Estimates from a network trained on simulations for real and hypothetical materials (not first-principles results).

[ML-DFT-r2SCAN] Ac3YO6 [Ia-3, cubic]: direction-averaged coefficient of linear thermal expansion (CLTE) at 300 K = 7.4 ×10⁻⁶ K⁻¹
[ML-r2SCAN with HSE06 band edges] YCuBiO4 [Pm-3n, cubic], Cu_{Y} defect (remark: further charges may be stable): (0/-1) level relative to the valence band maximum = 0.82 eV
[ML-DFT-r2SCAN] Cs3Rb2Bi5O10 [Immm], at 300 K: isotopically pure lattice thermal conductivity = 0.75 W/m·K
[ML-r2SCAN with HSE06 band edges] Er5Si3 deposited on silicon(001), with segregated As (remark: this method failed a lab check; 4f levels left out): E_c − E_F at the interface = 0.21 eV